orthorhombic H19C16N5O5 [Cmce] | ML-r2SCAN+rVV10 | universal anisotropy index A^U 3.5
trigonal Sr3YAl9Fe2Pt4Au3 [P3m1] | ML-r²SCAN | universal anisotropy index A^U 0.39
trigonal Cu9Ga2Cr [P-3m1] | ML-r²SCAN | universal anisotropy index A^U 1.68
hexagonal LaYPt6 [P63/mmc] | ML-r²SCAN | universal anisotropy index A^U 0.234
orthorhombic TaAsRuPt [Pmmm] | ML-r²SCAN | universal anisotropy index A^U 1.00
orthorhombic LiMgPO4 [Cmcm] | ML-r2SCAN+U | universal anisotropy index A^U 0.32
tetragonal Mn5Ca3 [I4/mcm] | ML-r²SCAN | universal anisotropy index A^U 0.29
rhombohedral Ag2Al3 [R-3m] | ML-r²SCAN | universal anisotropy index A^U 0.44